Estimates for ideal, clean interfaces

According to ML-r2SCAN+rVV10, I41/a ZrGeO4(001) on Pca21 ZrO2(100) has a work of separation of 2.26 J/m².

At the ML-r2SCAN+rVV10 level, Y₅Ge₃(10-10) on top of Cd(0001) shows a work of separation of 1.9 J/m².